Machine-learning estimates, not calculations

According to ML-hybrid DFT (HSE06), a complex of interstitial nickel and a bismuth substitutional (Ni_i–Bi_Ge) in Ge has a binding energy (positive if they attract) (Fermi level at the valence band's top) of -0.1 eV.
According to estimated DFT (r2SCAN), Fe migration by the interstitial mechanism in ZnSe (space group F-43m) (zinc-blende, charge +2) has a migration barrier of 0.53 eV.
According to ML-hybrid DFT (HSE06), Cu on Mg's site next to Ti on Mg's site in MgO (space group Fm-3m) has a binding energy (positive if they attract) (Fermi level at mid-gap) of 0.63 eV.
According to ML-DFT (r2SCAN), O migration by the interstitial mechanism in C (space group Fd-3m) (diamond-cubic, charge +2) has a migration barrier of 3.98 eV.
At the surrogate hybrid DFT (HSE06) level, a complex of a zinc substitutional and a silver substitutional (Zn_Si–Ag_Si) in Si shows a binding energy (positive if they attract) (between neutral defects) of 1.8 eV.
According to ML-estimated hybrid DFT (HSE06), a complex of a vacant nitrogen site and tungsten at the aluminum position (Va_N–W_Al) in AlN (remark: shallow levels aren't counted) has a transition level below conduction band (+3/+2) of 4.04 eV.
At the estimated hybrid DFT (HSE06) level, a complex of silicon at the hafnium position and carbon at the hafnium position (Si_Hf–C_Hf) in ferroelectric orthorhombic HfO2 shows a binding energy (positive if they attract) (C_Hf(-2) + Si_Hf(0) → C_Hf–Si_Hf(-2)) of 1.2 eV.
At the ML-estimated DFT (r2SCAN) level, Pt migration by the interstitial mechanism in ZnTe (space group F-43m) (zinc-blende, charge +1) shows a migration barrier of 0.39 eV.
According to ML-hybrid DFT (HSE06), a complex of interstitial nitrogen and tantalum at the molybdenum position (N_i–Ta_Mo) in 2H-MoS2 has a binding energy (positive if they attract) (Ta_Mo(-1) + N_i(0) → Ta_Mo–N_i(-1)) of 0.21 eV.
At the estimated hybrid DFT (HSE06) level, boron interstitial migration in orthorhombic Si2N2O (net charge 0) shows a migration barrier of 1.94 eV.
At the surrogate hybrid DFT (HSE06) level, Cl on O's site next to Hf on Y's site in cubic Y2O3 (space group Ia-3) (remark: shallow levels aren't counted) shows a transition level above valence band (-1/-2) of 5.65 eV.
According to ML-estimated hybrid DFT (HSE06), a complex of interstitial nickel and interstitial chlorine (Ni_i–Cl_i) in GaAs has a binding energy (positive if they attract) (Cl_i(-1) + Ni_i(0) → Cl_i–Ni_i(-1)) of 0.39 eV.
At the surrogate hybrid DFT (HSE06) level, Nb on Hf's site next to Si on Hf's site in HfSiO4 (space group I41/amd) shows a binding energy (positive if they attract) (Fermi level at mid-gap) of 0.16 eV.
At the ML-estimated hybrid DFT (HSE06) level, a complex of interstitial nitrogen and tantalum at the carbon position (N_i–Ta_C) in 4H-SiC shows a binding energy (positive if they attract) (Fermi level at the conduction band's bottom) of 0.89 eV.
At the ML-predicted hybrid DFT (HSE06) level, tellurium interstitial migration in α-quartz GeO2 (singly positive) shows a migration barrier of 0.71 eV.
At the ML-hybrid DFT (HSE06) level, Mn on Sn's site next to N on O's site in rutile SnO2 (space group P42/mnm) shows a binding energy (positive if they attract) (Mn_Sn(-1) + N_O(0) → Mn_Sn–N_O(-1)) of 0.23 eV.
According to surrogate hybrid DFT (HSE06), a complex of boron at the gallium position and silver at the gallium position (B_Ga–Ag_Ga) in GaP has a binding energy (positive if they attract) (Fermi level at mid-gap) of 0.16 eV.
According to ML-estimated DFT (r2SCAN), nickel interstitial migration in hexagonal La2O3 (singly positive) has a migration barrier of 0.67 eV.
According to surrogate hybrid DFT (HSE06), molybdenum interstitial migration in InP (doubly positive) has a migration barrier of 1.28 eV.
According to ML-hybrid DFT (HSE06), a complex of tungsten at the gallium position and calcium at the gallium position (W_Ga–Ca_Ga) in GaSb has a binding energy (positive if they attract) (Ca_Ga(-1) + W_Ga(0) → Ca_Ga–W_Ga(-1)) of 0.11 eV.
At the ML-estimated hybrid DFT (HSE06) level, a complex of a native oxygen interstitial and sodium at the zirconium position (O_i–Na_Zr) in monoclinic ZrO2 (space group P2_1/c) shows a binding energy (positive if they attract) (Na_Zr(-1) + O_i(+1) → Na_Zr–O_i(0)) of 1.6 eV.
At the estimated hybrid DFT (HSE06) level, Br migration by the vacancy mechanism in YF3 (space group Pnma) (orthorhombic, on F's site, paired with a vacancy of F, charge +1) shows a migration barrier of 1.49 eV.
At the ML-estimated DFT (r2SCAN) level, germanium interstitial migration in wurtzite BeO (net charge 0) shows a migration barrier of 0.99 eV.
At the surrogate hybrid DFT (HSE06) level, a complex of fluorine at the nitrogen position and carbon at the nitrogen position (F_N–C_N) in GaN shows a binding energy (positive if they attract) (C_N(-1) + F_N(+2) → C_N–F_N(+1)) of 1.12 eV.
At the estimated hybrid DFT (HSE06) level, a zirconium divacancy (Va_Zr–Va_Zr) in ordered Hf0.5Zr0.5O2 (space group Pc) (chemically ordered alloy) (remark: shallow levels aren't counted) shows a transition level below conduction band (-2/-3) of 3.57 eV.
According to estimated hybrid DFT (HSE06), a complex of interstitial sodium and lithium at the aluminum position (Na_i–Li_Al) in corundum (Al2O3) has a binding energy (positive if they attract) (Li_Al(+1) + Na_i(+1) → Li_Al–Na_i(+2)) of 0.32 eV.
According to estimated DFT (r2SCAN), lithium interstitial migration in zinc-blende ZnS (singly positive) has a migration barrier of 0.62 eV.
At the surrogate hybrid DFT (HSE06) level, a complex of yttrium at the copper position and silicon at the copper position (Y_Cu–Si_Cu) in cuprite Cu2O shows a binding energy (positive if they attract) (between neutral defects) of 0.38 eV.
According to ML-predicted hybrid DFT (HSE06), interstitial F next to interstitial O in alpha-quartz SiO2 (space group P3221) has a binding energy (positive if they attract) (F_i(-1) + O_i(0) → F_i–O_i(-1)) of 0.91 eV.
At the ML-predicted hybrid DFT (HSE06) level, a complex of silicon at the oxygen position and selenium at the oxygen position (Si_O–Se_O) in InGaZnO4 (space group P2/m) (chemically ordered alloy) shows a binding energy (positive if they attract) (between neutral defects) of 0.71 eV.
At the ML-DFT (r2SCAN) level, sulfur interstitial migration in fluorite-type CaF2 (net charge 0) shows a migration barrier of 0.65 eV.
According to ML-predicted hybrid DFT (HSE06), Fe on Sn's site next to Ga on Sn's site in alpha-SnO (space group P4/nmm) (remark: shallow levels aren't counted) has a transition level below conduction band (+1/0) of 0.43 eV.